Estimates for ideal, clean interfaces

Formula  Method  Remark  Work of separation [J/m2]
rhombohedral LaCuO₂(01-12)/rhombohedral CrBr₃(0001) stack  ML-predicted r2SCAN+rVV10  -  0.39
Ca(111) in contact with ZnAl₂O₄(001)  ML-predicted r2SCAN+rVV10  this method failed a lab check: a work of adhesion's change between two substrates  1.62
bcc K(110)/hexagonal BaAg₅(0001) stack  ML-predicted r2SCAN+rVV10  -  0.94
tetragonal Zr₂Ni(110)/rhombohedral Sr₃P₂O₈(0001) stack  ML-predicted r2SCAN+rVV10  this method failed a lab check: work of separation  1.52